| Crystal | Symmetry | Case | Functional | Result |
|---|---|---|---|---|
| RuFe3 | Cmcm, No. 63 | (001) surface | an ML model of the study of adsorption in HSE06+D4 (starting from r2SCAN's structures) | ΔE_O* (HSE06+D4) -0.98 eV |
| Ga2SiPt5Au2 | P4/mmm, No. 123 | (001) surface | an ML model of the study of adsorption in HSE06 (starting from r2SCAN+rVV10's structures) | E_ads of CO (HSE06) -0.60 eV |